Formula  Method  Remark  E-modulus [GPa]
amorphous Si56B25Al19 oxide  ML-r2SCAN+rVV10  a learned potential made the glass  59
melt-quenched amorphous Sb–Se–S (30 at.% Sb, 27 at.% Se and 43 at.% S)  ML-r2SCAN+rVV10  a learned potential made the glass  19